Surrogate-model predictions

[surrogate r²SCAN+rVV10] Pd3Sn(100) on Ni2In3(01-11): ideal work of separation (W_sep) = 2.9 J/m²
[surrogate r²SCAN+rVV10] Ag(111) on AgInTe2(110) (remark: this method failed a lab check: work of separation): ideal work of separation (W_sep) = 1 J/m²
[surrogate r²SCAN+rVV10] ZrTe5(010) on Ge2As2Te5(0001) (remark: this method failed a lab check: work of separation): ideal work of separation (W_sep) = 0.2 J/m²
[surrogate r²SCAN+rVV10] RuP2(101) on InAs(100): ideal work of separation (W_sep) = 2.2 J/m²
[surrogate r²SCAN+rVV10] Pd3Te2(021) on VRh3(110): ideal work of separation (W_sep) = 3.5 J/m²
[surrogate r²SCAN+rVV10] MgCu2(110) on TaC(100): ideal work of separation (W_sep) = 2.4 J/m²
[surrogate r²SCAN+rVV10] Cr3C(010) on ZnTiO3(0001) (remark: this method failed a lab check: work of separation): ideal work of separation (W_sep) = 3 J/m²
[surrogate r²SCAN+rVV10] BaSe3(100) on RbSmSe2(0001): ideal work of separation (W_sep) = 0.5 J/m²